| Crystal | Symmetry | System | Functional | Remark | Result |
|---|---|---|---|---|---|
| GeHfZr | Pnma | - | ML-r2SCAN | - | CIELAB lightness L* 74.7 |
| chalcopyrite As$_{2}$BeGe | - | - | ML-HSE06 | - | predicted E$_{g}$^dir 1.73 eV |
| Th4InGaSi2Ni2Ge4 | P-1 | - | ML-r2SCAN | - | net spin moment 0.000 μB per atom |
| Ag$_{5}$Si | Cm | - | ML-r2SCAN | - | R at λ = 550 nm 71.0 % |
| iridium diarsenide | P2$_{1}$/c | - | ML-r2SCAN | - | α$_{e}$ 0.276 |
| Nb$_{3}$Pd$_{7}$ | C2/m | - | ML-r2SCAN | - | absorption cross section per unit volume of a small sphere in water from 700 to 1350 nm 3.67 μm²/μm³ |
| Ac$_{5}$P$_{6}$Sc | C2/m | - | ML-r2SCAN | - | ε″ (interband, 0.5 eV) 5.0 |
| Ba$_{2}$O$_{10}$Si$_{2}$SnZn$_{2}$ | P1 | - | ML-r2SCAN | - | Pugh's ratio B/G 2.28 |
| AuK$_{2}$S$_{10}$Sb$_{3}$Tl$_{4}$ | I-4 | - | ML-r²SCAN with spin–orbit coupling | - | CB spin splitting 66.8 meV |
| InPSc$_{3}$ | C2/m | - | ML-r²SCAN+rVV10 | - | speed of longitudinal sound waves 5.52 km s⁻¹ |
| B$_{2}$CuGeO$_{6}$ | P4/nnc | (210) slab | ML-r²SCAN+U | - | predicted E$_{gap}$ at the surface 1.23 eV |
| IrTe6Cl3 | R-3c | at 300 K | ML-r²SCAN+rVV10 | - | lattice thermal conductivity κ$_{L}$ for 100 nm grains 1.19 W m⁻¹ K⁻¹ |
| Ag(001) on a scheelite-structured CaMoO$_{4}$(112) substrate | - | - | ML-r²SCAN+rVV10 | this method failed a lab check | contact angle 123 deg |
| CrLiSSe | C2/m | - | ML-r2SCAN | - | vibrational free energy at 200 K 25.8 meV atom⁻¹ |
| Fe$_{4}$SnZr | F-43m | - | ML-r2SCAN | - | imaginary part of the dielectric function at 633 nm 27.1 |
| Ca3Ta2O8 | R-3 | - | ML-DD-r²SCANH with spin-orbit coupling | - | bandgap difference (lowest direct − fundamental, DD-r2SCANH) 0.040 eV |
| CoAl(110) on a Si-terminated FeSi-structured CoSi(111) substrate | - | - | ML-r²SCAN+rVV10 | this method failed a lab check | contact angle 72 deg |
| orthorhombic LaAsTe(101) on a 4H SiC(10-10) substrate | - | - | ML-r²SCAN+rVV10 | - | shortest interatomic distance across the interface 2.30 Å |
| Au$_{2}$O$_{8}$Sr$_{5}$ | I4/mmm | - | ML-r²SCAN shifted to the HSE06 gap | - | Abbe value 23.6 |
| AlCo$_{3}$H | Pm-3m | - | ML-r2SCAN | - | volume magnetization μ$_{0M}$ 0.797 T |
| TaNbSe | P4/nmm | - | ML-r²SCAN+rVV10 | - | spectral width of the hyperbolic regime 0.000 eV |
| Cl$_{2}$H$_{12}$Sr$_{7}$ | P-6 | - | ML-r2SCAN | - | highest thickness-shear piezoelectric coupling K² 0.7 % |
| Ba$_{2}$O$_{7}$Ta$_{2}$ | P2$_{1}$/c | 300 K | ML-r2SCAN | - | percentage contribution of four-phonon processes to the scattering of heat-carrying phonons 8.8 |
| FeMgSiO4 | Cmcm | - | ML-r²SCAN+U | - | elastic constant C$_{11}$ 257 GPa |